Calculated results with some random noise added

approximate HSE06 run on 2H-WSe2, Ta in place of one W atom next to an extra, interstitial H atom finished: pair binding energy for a Fermi level at mid-gap = 0.42 eV